# Approximate values from a learned model

antimony(0001)/monolayer bismuth oxychloride junction by ML-r2SCAN+rVV10 -> unrelaxed W_sep 0.24 J/m2
barium zirconate/Pb0.5Sr0.5HfO3 on a (001) BiInO3 substrate by an ML model of a dielectric-dependent hybrid with spin–orbit coupling (remark: this method failed a lab check) -> conduction band offset of Sr0.5Pb0.5HfO3 with respect to BaZrO3 0.10 eV
Li5GaO4 [Pbca], interstitial Li, in the growth that favours it most by ML-r2SCAN with HSE06 band edges (remark: further charges may be stable) -> defect formation enthalpy with the Fermi energy at midgap 0.00 eV
triclinic C11H14O3 [P1], V_{O} defect by ML-r2SCAN+rVV10 with HSE06 band edges (remark: further charges may be stable) -> (0/-) defect level above the top of the valence band 4.40 eV
Mg16Cd8C11 [R-3m], (0001) surface by ML-RPBE -> DFT-RPBE adsorption energy E_ads of N 1.06 eV
33.8Al2O3-52.9HfO2-13.2La2O3 glass (mol%) by ML-r2SCAN+rVV10 (remark: a learned potential made the glass) -> mass per unit volume 6.34 g/cc
monoclinic AsPbSbZn [Cc], (010) surface plane by ML-r2SCAN meta-GGA -> surface energy per unit area 0.44 J/m2
triclinic Co(VO)2(PO4)2·4H2O [P-1] by ML-r2SCAN+U (remark: without LO-TO splitting) -> highest-frequency Γ mode without LO–TO splitting 3670 cm⁻¹
Zr2MnIr3 [R-3m] by ML-r2SCAN meta-GGA -> modulus of elasticity in shear 107 GPa
amorphous SiO2/HfO2 stack with an oxide layer whose cations are 50% europium and 50% phosphorus by ML-r2SCAN meta-GGA (remark: a learned potential made the glass; this method failed a lab check; the HfO2 is largely crystalline) -> threshold voltage shift -0.412 V
monoclinic IrMgO8SbSnZn [P2_1] by ML-r2SCAN meta-GGA -> electron effective mass m* 0.35 m_e
hexagonal AlPtSc [P-6m2], (10-10) surface plane by ML-r2SCAN meta-GGA -> surface energy per unit area 1.74 J/m2
orthorhombic ordered NiHg0.5Cd0.5 [Fdd2], (010) surface plane by ML-r2SCAN meta-GGA -> workfunction 4.24 eV
tetragonal F7NaRb2Zn2 [I4/mmm] by ML-r2SCAN meta-GGA -> modulus of elasticity in shear 26.6 GPa
monoclinic BeH6Li4 [Cc] by ML-r2SCAN meta-GGA -> modulus of elasticity in shear 21.5 GPa
cubic metallic silver [Fm-3m], dilute limit of Cu doping by ML-r2SCAN meta-GGA -> solution energy E_sol (elemental solute reference) 0.42 eV
a-Dy0.5Sr0.5O1.5Tm0.17–gallium nitride interface by ML-r2SCAN with hybrid band edges (remark: a learned potential made the glass; this method failed a lab check; 4f levels left out) -> CBO (Dy0.5Sr0.5O1.5Tm0.17 minus GaN) 1.37 eV
monoclinic S4Sn3Sr [Pm], H_{i} defect, at the chemical potential limit most favorable to the defect by ML-r2SCAN+rVV10 with HSE06 band edges (remark: further charges may be stable) -> defect formation enthalpy with the Fermi energy at midgap 1.46 eV
orthorhombic Co2F7La [Pnma] by ML-r2SCAN+U -> heat of formation -3.17 eV atom⁻¹
Hg0.4375Cd0.5625S/In0.6875Ga0.3125P on AlAs0.375Sb0.625(001) by ML-HSE06 with spin–orbit coupling (remark: this method failed a lab check) -> conduction band offset of In0.6875Ga0.3125P with respect to Hg0.4375Cd0.5625S 0.62 eV
rhombohedral Ca3Ga2Ta5 [R-3m], (01-12) surface plane by ML-RPBE -> DFT-RPBE adsorption energy E_ads of O -2.70 eV
cubic Al2CCoTa3 [Fd-3m] by ML-r2SCAN meta-GGA -> predicted Eg 0.00 eV
orthorhombic AlCaRh [Pbcm], V_{Al}^0 defect, Al-rich conditions by ML-r2SCAN meta-GGA -> energy of formation 2.48 eV
monoclinic Na8P2Se [C2/m] by ML-HSE06 hybrid DFT -> predicted Eg 1.12 eV